NaRhPdSb (space group P4/nmm) was studied in ML-DFT (r2SCAN), where its lowest plasma frequency equals 3.17 eV.
Ga₂NiZr₃ (space group Pnma) was studied in ML-DFT (r2SCAN), where its lowest plasma frequency equals 1.56 eV.
Within ML-DFT (r2SCAN), PtNdSe (space group I4₁md) is found to have a lowest plasma frequency of 2.51 eV.
Within ML-DFT (r2SCAN), Rh₃PdTi₂Zr₂ (space group Pm) is found to have a lowest plasma frequency of 2.46 eV.
Within ML-r2SCAN+rVV10, Ti₃Te₆As (space group P4̄m2) is found to have a lowest plasma frequency of 0.77 eV.
Within ML-DFT (r2SCAN), LaPt5P2 (space group Immm) is found to have a lowest plasma frequency of 2.85 eV.
Within ML-DFT (r2SCAN), Mg₂Pt₂Hf (space group Fddd) is found to have a lowest plasma frequency of 2.22 eV.
Pt₂PrLaBa (space group C2/m) was studied in ML-r2SCAN+rVV10, where its lowest plasma frequency equals 2.16 eV.
Au₅Fe₂Rh₅ (space group C2/m) was studied in ML-DFT (r2SCAN), where its lowest plasma frequency equals 3.31 eV.
GaPt₁₂Pd₃ (space group P4/mmm) was studied in ML-DFT (r2SCAN), where its lowest plasma frequency equals 4.16 eV.
FeGeCu (space group P4/nmm) was studied in ML-DFT (r2SCAN), where its lowest plasma frequency equals 4.85 eV.
Within ML-DFT (r2SCAN), Sc2PtZn16 (space group R3m) is found to have a lowest plasma frequency of 3.44 eV.
Pd2OS (space group P2) was studied in ML-r2SCAN+rVV10, where its lowest plasma frequency equals 0.60 eV.
Within ML-DFT (r2SCAN), PdNiTaTi (space group P4mm) is found to have a lowest plasma frequency of 3.29 eV.
AlAuPt₂ (space group P4/mmm) was studied in ML-DFT (r2SCAN), where its lowest plasma frequency equals 4.88 eV.
Zn₂Cu₅Sc (space group P4/mmm) was studied in ML-DFT (r2SCAN), where its lowest plasma frequency equals 5.21 eV.
Within ML-r2SCAN+rVV10, TcBi4 (space group I-42m) is found to have a lowest plasma frequency of 2.20 eV.
IrSnLa₂Sr (space group P4/mmm) was studied in ML-DFT (r2SCAN), where its lowest plasma frequency equals 2.73 eV.
Mg₄AgHf₂Ge₃ (space group P4̄m2) was studied in ML-DFT (r2SCAN), where its lowest plasma frequency equals 2.09 eV.
Within ML-DFT (r2SCAN), InNi₂RuC (space group P4/mmm) is found to have a lowest plasma frequency of 3.38 eV.
AuIr₃₆CuGa₇Nb₂₈ (space group Cmmm) was studied in ML-DFT (r2SCAN), where its lowest plasma frequency equals 2.05 eV.
Within ML-DFT (r2SCAN), Ni₁₂Sr₂Si₇ (space group P6̄) is found to have a lowest plasma frequency of 2.01 eV.
Within ML-DFT (r2SCAN), ZnRhNiBa (space group R3m) is found to have a lowest plasma frequency of 2.08 eV.
Within ML-DFT (r2SCAN), Y₃Ge₂ (space group R3̄) is found to have a lowest plasma frequency of 1.18 eV.